Estimates for ideal, clean interfaces

formula & functional & remark & result \\
\hline
LiPd(0001) deposited on LaNbO$_{4}$(110) & ML-r2SCAN+rVV10 & this method failed a lab check: work of separation & separation work 0.93 J m⁻² \\
P-6m2 NbN(10-10) on C2/m Ni3Sn4(001) & ML-r2SCAN+rVV10 & - & separation work 1.83 J m⁻² \\
Cs$_{2}$HgO$_{2}$(001) deposited on CuCrO$_{2}$(1$\bar{1}$02) & ML-r2SCAN+rVV10 & - & separation work 0.44 J m⁻² \\
ScRh$_{3}$(111) deposited on PtTe$_{2}$(0001) & ML-r2SCAN+rVV10 & - & separation work 1.98 J m⁻² \\
cubic ZnS(110) deposited on AgInTe$_{2}$(110) & ML-r2SCAN+rVV10 & - & separation work 0.25 J m⁻² \\
aluminium diboride-structured ScB$_{2}$(10$\bar{1}$1)–Ru(0001) interface & ML-r2SCAN+rVV10 & this method has passed no lab check, and failed one on pairs that react & ideal work of separation (W$_{sep}$) 4.17 J m⁻² \\
SmRh(111) deposited on tetragonal MoO$_{2}$(101) & ML-r2SCAN+rVV10 & - & separation work 3.41 J m⁻² \\
CuGaS$_{2}$(110) deposited on SrCeN$_{2}$(10$\bar{1}$4) & ML-r2SCAN+rVV10 & - & separation work 1.13 J m⁻² \\